Estimated by a model fitted to DFT

According to ML-predicted r2SCAN+rVV10, niobium(111) covered by nickel germanide (101) has a work of separation of 4.1 J/m2. According to ML-predicted r2SCAN+rVV10, Fm-3m Co2MnSi(211) on Fd-3m Si(111) (remark: this method failed a lab check: work of separation) has a work of separation of 3.2 J/m2. According to ML-predicted r2SCAN+rVV10, InGaP₂(112) [zincblende (110)] covered by aluminum phosphide (110) has a work of separation of 2.1 J/m2. According to ML-predicted r2SCAN+rVV10, ErMg(100) covered by Nb₃Si(100) has a work of separation of 3.2 J/m2. At the ML-predicted r2SCAN+rVV10 level, LuIr₂(100) covered by cesium(110) shows a work of separation of 1.3 J/m2. At the ML-predicted r2SCAN+rVV10 level, LaZn(111) covered by YbIn(111) shows a work of separation of 2.5 J/m2. At the ML-predicted r2SCAN+rVV10 level, tantalum disilicide (101̄1) covered by trivanadium silicide (100) shows a work of separation of 4.1 J/m2. At the ML-predicted r2SCAN+rVV10 level, Pm-3m ZrIr3(110) on Fm-3m PbTe(100) (remark: this method failed a lab check: work of separation) shows a work of separation of 2.4 J/m2. According to ML-predicted r2SCAN+rVV10, silver aluminum telluride (101) covered by NdGa₂(0001) (remark: this method failed a lab check: work of separation) has a work of separation of 1.7 J/m2. At the ML-predicted r2SCAN+rVV10 level, Fm-3m LaSb(100) on I4/mcm Ba3SiO5(001) (remark: this method failed a lab check: work of separation) shows a work of separation of 0.7 J/m2. According to ML-predicted r2SCAN+rVV10, Pm-3m YB6(111) on Im-3m Fe(110) has a work of separation of 3.2 J/m2. According to ML-predicted r2SCAN+rVV10, P21/c Pt5Se4(001) on P63/mmc La(0001) has a work of separation of 2.7 J/m2. At the ML-predicted r2SCAN+rVV10 level, nickel(111) covered by PtSb(101̄0) shows a work of separation of 2.4 J/m2. At the ML-predicted r2SCAN+rVV10 level, nickel oxide (100) covered by vanadium monoboride (010) (remark: this method failed a lab check: work of separation) shows a work of separation of 3.6 J/m2. At the ML-predicted r2SCAN+rVV10 level, indium phosphide (111)B covered by nickel monoaluminide (110) (remark: this method failed a lab check: work of separation) shows a work of separation of 1.8 J/m2. According to ML-predicted r2SCAN+rVV10, Fm-3m HgPo(100) on Fm-3m PtIn2(110) has a work of separation of 1.4 J/m2. According to ML-predicted r2SCAN+rVV10, germanium difluoride (100) covered by diniobium carbide (100) (remark: this method failed a lab check: work of separation) has a work of separation of 3 J/m2. According to ML-predicted r2SCAN+rVV10, P-4m2 InGaAs2(001) [zincblende (100)] on Fd-3m MgRh2O4(100) has a work of separation of 2.8 J/m2. At the ML-predicted r2SCAN+rVV10 level, Pm(0001) covered by Ta₃B₂(110) shows a work of separation of 3.5 J/m2. According to ML-predicted r2SCAN+rVV10, TiIr₃(100) covered by molybdenum diphosphide (111) has a work of separation of 4.2 J/m2. At the ML-predicted r2SCAN+rVV10 level, Pm-3m HfRu(100) on P63/mmc PtSb(10-10) shows a work of separation of 3.4 J/m2. According to ML-predicted r2SCAN+rVV10, I41/amd YSi2(001) on Cmcm YSi(111) has a work of separation of 2 J/m2. According to ML-predicted r2SCAN+rVV10, InGaAs₂(100) [zincblende (110)] covered by scandium trialuminide (100) (remark: this method failed a lab check: work of separation) has a work of separation of 1.4 J/m2.